Q: What does ML-r2SCAN+rVV10 give for La5Sc10Te15As3 (C2/m)?
A: The average interband dielectric loss factor ε″ over the 800–2500 nm band is 5.9.

Q: What does ML-r²SCAN give for Ca2 Mg4 Rh1 Sn1 (Amm2)?
A: The average interband dielectric loss factor ε″ over the 800–2500 nm band is 32.0.

Task: estimate the ML-r²SCAN result for Ag1 P3 Pr3 Zn18 (P31m).
Answer: average interband dielectric loss factor ε″ over the 800–2500 nm band 48.1

Q: What does ML-r²SCAN give for Sc4CuAu3 (R-3m)?
A: The average interband dielectric loss factor ε″ over the 800–2500 nm band is 21.5.

Task: estimate the ML-r²SCAN result for Ca4 Mn23 Pd6 Rh1 (P2₁/c).
Answer: average interband dielectric loss factor ε″ over the 800–2500 nm band 39.3

Q: What does ML-r²SCAN give for Ba1 Hf2 Sb2 (C2/m)?
A: The average interband dielectric loss factor ε″ over the 800–2500 nm band is 11.9.

Q: What does ML-r²SCAN give for Ca8 Cu2 N3 Rh6 Sb1 Sc4 (Pmm2)?
A: The average interband dielectric loss factor ε″ over the 800–2500 nm band is 24.2.

Task: estimate the ML-r²SCAN result for Al1 Cu7 Mg1 Zr2 (I4₁/amd).
Answer: average interband dielectric loss factor ε″ over the 800–2500 nm band 41.6

Q: What does ML-r²SCAN give for Nb1 Ni1 Sc4 (P2₁/m)?
A: The average interband dielectric loss factor ε″ over the 800–2500 nm band is 40.5.

Task: estimate the ML-r²SCAN result for Cu1 Ir2 La2 (Immm).
Answer: average interband dielectric loss factor ε″ over the 800–2500 nm band 28.9

Task: estimate the ML-r²SCAN result for MgIn4Ag4 (Cccm).
Answer: average interband dielectric loss factor ε″ over the 800–2500 nm band 54.7

Q: What does ML-r²SCAN give for Ni1 Pd1 Zn1 Zr1 (F4̄3m)?
A: The average interband dielectric loss factor ε″ over the 800–2500 nm band is 33.2.

Q: What does ML-r²SCAN give for Pa1 Pt1 Sn1 Y2 (Amm2)?
A: The average interband dielectric loss factor ε″ over the 800–2500 nm band is 32.0.

Q: What does ML-r²SCAN give for Fe1 Ga3 Zr3 (C2/m)?
A: The average interband dielectric loss factor ε″ over the 800–2500 nm band is 37.2.

Task: estimate the ML-r²SCAN result for Au8Ge2Ga (C2/m).
Answer: average interband dielectric loss factor ε″ over the 800–2500 nm band 63.7

Q: What does ML-r²SCAN give for Ga2 In1 Ir4 Sc1 (R3̄m)?
A: The average interband dielectric loss factor ε″ over the 800–2500 nm band is 29.4.

Q: What does ML-r²SCAN give for B5 C2 Ti2 (Pbam)?
A: The average interband dielectric loss factor ε″ over the 800–2500 nm band is 30.6.

Task: estimate the ML-r²SCAN result for Fe1 Ni6 Zr1 (P4/mmm).
Answer: average interband dielectric loss factor ε″ over the 800–2500 nm band 42.3

Task: estimate the ML-r²SCAN result for Cu2 Sc1 (I4/mmm).
Answer: average interband dielectric loss factor ε″ over the 800–2500 nm band 13.4

Q: What does ML-r2SCAN+rVV10 give for Ba1 Ca1 Pt2 Sn1 (P2₁/m)?
A: The average interband dielectric loss factor ε″ over the 800–2500 nm band is 27.4.

Task: estimate the ML-r²SCAN result for P2 Sr3 Ta4 (C2/m).
Answer: average interband dielectric loss factor ε″ over the 800–2500 nm band 20.8

Q: What does ML-r²SCAN give for Au3 Ba2 Pd2 (C2/m)?
A: The average interband dielectric loss factor ε″ over the 800–2500 nm band is 22.8.

Task: estimate the ML-r²SCAN result for Co1 Ni1 Y3 (C2/m).
Answer: average interband dielectric loss factor ε″ over the 800–2500 nm band 36.2

Q: What does ML-r²SCAN give for Ag1 Al5 Zr2 (I4/mmm)?
A: The average interband dielectric loss factor ε″ over the 800–2500 nm band is 26.2.